Learned estimates of DFT results for known or invented materials (not calculations):

Calculations on Y4PtMg3 in No. 25 with ML-r2SCAN, quasi-harmonic to first order yield a r2SCAN-calculated average linear thermal expansivity at T = 300 K of 13.0 ppm/°C. Calculations on Mg2NbGe2Bi in Imm2 with ML-r2SCAN yield a Drude plasma frequency of 3.31 eV. With ML-r2SCAN, we obtain for a (122)-oriented BiNiSe surface in No. 31 an E_vac − E_F of 4.54 eV. With ML-r2SCANh, we obtain for SrMg2Al2P4 in No. 8 an electronic dielectric constant of 7.25.